Estimates for ideal, clean interfaces

Pb(111)/FeSi-structured CoSi(110) interface / estimated r²SCAN+rVV10 (remark: this method has passed no lab check, and failed one on pairs that react) / interfacial cleavage energy: 1.29 J/m^2
Fm-3m Xe(110) on Pnnm InS(010) / estimated r²SCAN+rVV10 / work of separation (WoS): 0.16 J/m^2
A15 Nb3Au(110) deposited on orthorhombic ZrGe2(010) / estimated r²SCAN+rVV10 / work of separation (WoS): 3.87 J/m^2
cubic YZn(100) deposited on TaN(11-20) (P-6m2) / estimated r²SCAN+rVV10 / work of separation (WoS): 3.26 J/m^2
orthorhombic perovskite BaTiO3(100) deposited on cubic Ba2MgWO6(100) / estimated r²SCAN+rVV10 / work of separation (WoS): 2.99 J/m^2
Mg(0001)/delafossite-structured PdCoO2(01−11) interface / estimated r²SCAN+rVV10 (remark: this method has passed no lab check, and failed one on pairs that react) / interfacial cleavage energy: 3.2 J/m^2
cubic Fe(110) deposited on monoclinic Ta2O5(100) / estimated r²SCAN+rVV10 (remark: this method failed a lab check: work of separation) / work of separation (WoS): 1.73 J/m^2
face-centered cubic Pb(100) deposited on orthorhombic MoGe2(100) / estimated r²SCAN+rVV10 / work of separation (WoS): 1.58 J/m^2
body-centered cubic Li(110) deposited on tetragonal Mo5Ge3(110) / estimated r²SCAN+rVV10 / work of separation (WoS): 2.27 J/m^2
cubic BaSnO3(100) deposited on cubic CsBr(110) / estimated r²SCAN+rVV10 / work of separation (WoS): 0.7 J/m^2
tetragonal TiAlN2(001) [rock salt (100)] deposited on orthorhombic LaYO3(001) / estimated r²SCAN+rVV10 (remark: this method failed a lab check: work of separation) / work of separation (WoS): 2.04 J/m^2
hexagonal YSi2(10-10) deposited on rhombohedral KLaS2(10-14) / estimated r²SCAN+rVV10 (remark: this method failed a lab check: work of separation) / work of separation (WoS): 0.64 J/m^2